ML estimates for real and hypothetical materials (not calculations)

rhombohedral La3Ni7Cu2 (space group #166); ML-DFT-r2SCAN; interband ε2 (1.5 eV) 32.8
rhombohedral ScPt6Ga12 (space group #166); ML-DFT-r2SCAN; interband ε2 (1.5 eV) 31.3
hexagonal Cu6BeSn (space group #187); ML-DFT-r2SCAN; interband ε2 (1.5 eV) 11.2
orthorhombic TiIrCu (space group #63); ML-DFT-r2SCAN; interband ε2 (1.5 eV) 27.3